* Hg0.1875Mg0.8125S/GaAs0.9375Sb0.0625 on InP(001): ML-HSE06 with spin–orbit coupling (remark: this method failed a lab check) electron barrier from the first layer into the second -0.32 eV
* CdSn2As2 [R-3m]: ML-r2SCAN+rVV10 plasma frequency 4.70 eV
* Be/AlGaAs₂(001) Schottky junction: ML-r²SCAN interface energy 1.64 J/m²
* Sn₃Ni₂PdHf₃ [P-62m]: ML-r²SCAN bulk modulus 146 GPa
* Sr₃Ge₃Te₄Pd₂ [P6₃/m]: ML-GGA-PBEsol shear modulus 16.6 GPa
* Fm-3m ErAs(100)/Pm-3m RbCaF₃(100) Schottky contact: ML-r2SCAN+rVV10 with HSE06 band edges (remark: this method failed a lab check; 4f levels left out) electron barrier 1.74 eV
* gallium [I4₁/amd], isolated Sn impurity: ML-r²SCAN heat of solution from its element 0.65 eV
* Er₄LiGe₄ [Pnma]: ML-GGA-PBEsol (remark: 4f levels left out) predicted band gap 0.00 eV